Surrogate-model predictions for known or invented materials:

## rhombohedral AlInO3 in #161, palladium interstitial (Pd_i)
an ML model of the study of a defect (r2SCAN, against HSE06's band edges) results
remark: further charges may be stable
ΔHf of the defect at EF = E_VBM + Eg/2 in its most favorable growth limit: 4.08 eV

## Si54C30H13O3 glass (ρ = 2.217 g/cm³)
ML-r2SCAN+rVV10 results
remark: a learned potential made the glass
Young modulus: 124 GPa

## monoclinic AuCu2F6Rh in #12
ML-r2SCAN results
CBM effective mass: 1.86 m0

## orthorhombic AsK2P2 in #70
ML-r2SCAN+rVV10 results
static dielectric constant ε0: 8.0

## cubic Ba2F22Mg5 in #217
ML-r2SCAN+rVV10 results
formation energy: -2.85 eV atom⁻¹

## amorphous SiO2/HfO2 stack with an oxide layer whose cations are 50% strontium and 50% uranium
ML-r2SCAN results
remark: a learned potential made the glass; this method failed a lab check; the HfO2 is largely crystalline
shift in threshold voltage: -0.481 V

## NaZr6C2 in P-3m1, (10-11) surface
ML-r2SCAN results
surface energy γ: 1.44 J m-2

## β-In0.5Al0.5GaO3/β-Ga2O3 heterojunction grown on β-Al0.25In0.25Ga1.5O3(010)
an ML model of a dielectric-dependent hybrid + SOC results
remark: this method failed a lab check
electron barrier from β-Al0.5In0.5GaO3 into β-Ga2O3: 0.06 eV